# Approximate values from a learned model for materials that may not exist

We ran an ML model of a dielectric-dependent hybrid+SOC on β-AlIn0.5Ga0.5O3/β-AlGaO3 on β-Al1.25In0.5Ga0.25O3(−201) (remark: this method failed a lab check) and found that its conduction-band edge of β-AlGaO3 above that of β-AlIn0.5Ga0.5O3 is 0.45 eV.
When the junction between β-AlGa0.75In0.25O3 and β-AlGaO3, coherently strained to (010)-oriented β-Al1.25In0.25Ga0.5O3 is calculated with an ML model of a dielectric-dependent hybrid+SOC (remark: this method failed a lab check), the conduction-band edge of β-AlGaO3 above that of β-AlIn0.25Ga0.75O3 is 0.52 eV.
When the junction between LaY0.75Ga0.25O3 and PbSnO3, coherently strained to (001)-oriented SrHfO3 is calculated with an ML model of a dielectric-dependent hybrid+SOC (remark: this method failed a lab check), the conduction-band edge of PbSnO3 above that of LaGa0.25Y0.75O3 is -2.89 eV.
When GaAlO3/La0.5Y0.5Sc0.75In0.25O3 on KTaO3(001) is calculated with an ML model of a dielectric-dependent hybrid+SOC (remark: this method failed a lab check), the conduction-band edge of La0.5Y0.5Sc0.75In0.25O3 above that of GaAlO3 is 1.26 eV.
We ran an ML model of a dielectric-dependent hybrid+SOC on the junction between YInO3 and BaTiO3, coherently strained to (001)-oriented SrTiO3 (remark: this method failed a lab check) and found that its conduction-band edge of BaTiO3 above that of YInO3 is -1.64 eV.
We ran an ML model of a dielectric-dependent hybrid+SOC on the junction between SrHfO3 and LaY0.25Sc0.75O3, coherently strained to (001)-oriented LaInO3 (remark: this method failed a lab check) and found that its conduction-band edge of LaSc0.75Y0.25O3 above that of SrHfO3 is 0.40 eV.
When the junction between KTaO3 and BiLu0.5Sc0.5O3, coherently strained to (001)-oriented SrSn0.5Ti0.5O3 is calculated with an ML model of a dielectric-dependent hybrid+SOC (remark: this method failed a lab check), the conduction-band edge of BiSc0.5Lu0.5O3 above that of KTaO3 is 0.83 eV.
When PbHfO3/PbTiO3 on KTa0.75Nb0.25O3(001) is calculated with an ML model of a dielectric-dependent hybrid+SOC (remark: this method failed a lab check), the conduction-band edge of PbTiO3 above that of PbHfO3 is -0.34 eV.
We ran an ML model of a dielectric-dependent hybrid+SOC on KTa0.5Nb0.5O3/KNbO3 on KNbO3(001) (remark: this method failed a lab check) and found that its conduction-band edge of KNbO3 above that of KTa0.5Nb0.5O3 is -0.29 eV.
When β-AlIn0.25Ga0.75O3/β-Al1.5Ga0.5O3 on β-AlGaO3(−201) is calculated with an ML model of a dielectric-dependent hybrid+SOC (remark: this method failed a lab check), the conduction-band edge of β-Al1.5Ga0.5O3 above that of β-AlIn0.25Ga0.75O3 is 0.66 eV.
When BaTiO3/LaInO3 on BiScO3(001) is calculated with an ML model of a dielectric-dependent hybrid+SOC (remark: this method failed a lab check), the conduction-band edge of LaInO3 above that of BaTiO3 is 1.60 eV.
When β-AlIn0.25Ga0.75O3/β-AlIn0.5Ga0.5O3 on β-Al0.5In0.25Ga1.25O3(010) is calculated with an ML model of a dielectric-dependent hybrid+SOC (remark: this method failed a lab check), the conduction-band edge of β-AlIn0.5Ga0.5O3 above that of β-AlIn0.25Ga0.75O3 is -0.56 eV.